These calculated values have been blurred a little, so none is exact

4H-SiC, Ti replacing Si (TiSi) by approximate DFT-HSE06 → acceptor level (0/-) above Ev 2.91 eV
α-Al2O3 [R-3c], Zn on Al's site by approximate DFT-HSE06 → acceptor level (0/-) above Ev 1.17 eV
ZrSiO₄ [No. 141], H in an interstitial position (Hᵢ) by approximate DFT-HSE06 → transition level (+/-) above Ev 4.47 eV
hexagonal La₂O₃ [No. 164], Ge–Al complex (GeLa–AlLa) by approximate DFT-HSE06 → transition level (+/-) above Ev 3.09 eV
beta-Si3N4 [P63/m], C on Si's site next to Hf on Si's site by approximate DFT-HSE06 → acceptor level (0/-) above Ev 3.37 eV
monoclinic ZrO₂ [No. 14], vacancy–Cl complex (VO–ClO) by approximate DFT-HSE06 → donor level (+/0) above Ev 4.69 eV
cubic diamond (C), C vacancy (VC) by approximate DFT-HSE06 → double acceptor level (-/2-) above Ev 4.41 eV
HfZrO₄ (hafnium zirconium oxide) [No. 7], vacancy–Mg complex (VO–MgHf), ordered alloy phase by approximate DFT-HSE06 → acceptor level (0/-) above Ev 3.93 eV
polar orthorhombic HfO₂ [No. 29], Mg–La complex (MgHf–LaHf) by approximate DFT-HSE06 → transition level (-/3-) above Ev 2.26 eV
C-type Sc₂O₃, H–vacancy complex (Hᵢ–Va_{Sc}) by approximate DFT-HSE06 (remark: the host may rearrange around v_Sc–H_i(+2); the host may rearrange around v_Sc–H_i(+1)) → double donor level (2+/+) above Ev 1.11 eV
c-BN, Si–C complex (SiB–CB) by approximate DFT-HSE06 (remark: at or just beyond a band edge in HSE06) → acceptor level (0/-) above Ev 5.75 eV
molybdenite (MoS₂) [No. 194], vacancy–vacancy complex (VMo–VMo) by approximate DFT-HSE06 (remark: v_Mo–v_Mo(-1) can rearrange into a lower defect; v_Mo–v_Mo can rearrange into a lower defect; the host may rearrange around v_Mo–v_Mo(-1)) → acceptor level (0/-) above Ev 0.22 eV
Si, As–As complex (AsSi–AsSi) by approximate DFT-HSE06 → double donor level (2+/+) above Ev 0.68 eV
HfSiO4 [I41/amd], Si vacancy by approximate DFT-HSE06 (remark: v_Si(0) can rearrange into a lower defect; v_Si can rearrange into a lower defect) → acceptor level (0/-) above Ev 2.55 eV
diamond-cubic Ge [Fd-3m], vacancy of Ge next to interstitial Li by approximate DFT-HSE06 (remark: the atom fills the vacancy) → acceptor level (0/-) above Ev -0.06 eV
GaN (gallium nitride), Sc–Mn complex (ScGa–MnGa) by approximate DFT-HSE06 → acceptor level (0/-) above Ev 1.63 eV